Estimated by a model fitted to DFT

We ran estimated r²SCAN+rVV10 on R-3m Y2C(10-14) on I4/mmm In(110) and found that its work of separation (WoS) is 1.8 J/m^2.
When the cubic cesium fluoride (100)/tetragonal strontium disulfide (001) interface is calculated with estimated r²SCAN+rVV10, the work of separation (WoS) is 0.2 J/m^2.
When the cubic iron rhodium (100)/cubic terbium arsenide (100) interface is calculated with estimated r²SCAN+rVV10, the work of separation (WoS) is 3.1 J/m^2.
We ran estimated r²SCAN+rVV10 on the monoclinic Pt₅Se₄ (001)/rhombohedral KLaTe₂ (101̄4) interface (remark: this method failed a lab check: work of separation) and found that its work of separation (WoS) is 0.8 J/m^2.
When the silica (001) (P4₁2₁2)/cubic hafnium oxide (110) interface is calculated with estimated r²SCAN+rVV10, the work of separation (WoS) is 2.9 J/m^2.
We ran estimated r²SCAN+rVV10 on the cubic PtAl (110)/monoclinic Nb₂Se (001) interface and found that its work of separation (WoS) is 1.6 J/m^2.
We ran estimated r²SCAN+rVV10 on the cubic Nb₃Te (100)/tetragonal SrTiN₂ (001) interface (remark: this method failed a lab check: work of separation) and found that its work of separation (WoS) is 1.8 J/m^2.
We ran estimated r²SCAN+rVV10 on the cubic lanthanum monosulfide (100)/cubic Ba₃SnO (100) interface and found that its work of separation (WoS) is 0.9 J/m^2.
When the tetragonal VNi₃ (112)/trigonal BaMg₂Sb₂ (0001) interface is calculated with estimated r²SCAN+rVV10 (remark: this method failed a lab check: work of separation), the work of separation (WoS) is 2 J/m^2.
When the monoclinic Ba₃P₁₄ (010)/tetragonal barium ditelluride (112) interface is calculated with estimated r²SCAN+rVV10, the work of separation (WoS) is 0.7 J/m^2.
We ran estimated r²SCAN+rVV10 on V(110) on NaTaO3(010) (orthorhombic perovskite structure) (remark: this method failed a lab check: a work of adhesion's change between two substrates) and found that its interfacial cleavage energy is 1.2 J/m^2.
We ran estimated r²SCAN+rVV10 on the tetragonal trinickel phosphide (110)/cubic thorium monotelluride (110) interface and found that its work of separation (WoS) is 2.4 J/m^2.
We ran estimated r²SCAN+rVV10 on the cubic TiIr₃ (110)/rhombohedral diyttrium carbide (0001) interface and found that its work of separation (WoS) is 3.8 J/m^2.
We ran estimated r²SCAN+rVV10 on the hexagonal lanthanum (0001)/trigonal tantalum hemicarbide (101̄0) interface and found that its work of separation (WoS) is 4 J/m^2.
We ran estimated r²SCAN+rVV10 on the cubic Ti₃InN (100)/cubic niobium (100) interface and found that its work of separation (WoS) is 3.9 J/m^2.
We ran estimated r²SCAN+rVV10 on the orthorhombic BiTi₈O₇ (010)/rhombohedral NaRhO₂ (0001) interface (remark: this method failed a lab check: work of separation) and found that its work of separation (WoS) is 0.8 J/m^2.
When the hexagonal hafnium (101̄0)/cubic potassium iodide (100) interface is calculated with estimated r²SCAN+rVV10 (remark: this method failed a lab check: work of separation), the work of separation (WoS) is 0.7 J/m^2.
When the cubic lithium bromide (110)/trigonal beryllium fluoride (101̄1) interface is calculated with estimated r²SCAN+rVV10, the work of separation (WoS) is 0.6 J/m^2.
We ran estimated r²SCAN+rVV10 on the orthorhombic distrontium germanide (100)/trigonal lead metaantimonate (112̄0) interface and found that its work of separation (WoS) is 2.2 J/m^2.
When Fm-3m TiN(100) on Pm-3m LaSn3(100) is calculated with estimated r²SCAN+rVV10, the work of separation (WoS) is 1.1 J/m^2.
We ran estimated r²SCAN+rVV10 on the cubic FeCo (110)/hexagonal LiPd (101̄0) interface and found that its work of separation (WoS) is 3.8 J/m^2.
We ran estimated r²SCAN+rVV10 on Pm-3m VTc(110) on Pnma SrHfO3(001) (remark: this method failed a lab check: work of separation) and found that its work of separation (WoS) is 2.2 J/m^2.
When Pd(001) on TeO2(101) (paratellurite structure) is calculated with estimated r²SCAN+rVV10 (remark: this method failed a lab check: a work of adhesion's change between two substrates), the interfacial cleavage energy is 1.1 J/m^2.
We ran estimated r²SCAN+rVV10 on the rhombohedral strontium orthovanadate (0001)/monoclinic ScAl₃N₄ (010) [wurtzite (11-20)] interface and found that its work of separation (WoS) is 1.2 J/m^2.